| Compound | Theory | Remark | Density [g/cm³] |
|---|---|---|---|
| amorphous cobalt-molybdenum-boron-phosphorus (63 at.% Co, 10 at.% Mo, 8 at.% B and 19 at.% P) | ML-r2SCAN meta-GGA | a learned potential made the glass | 8.12 |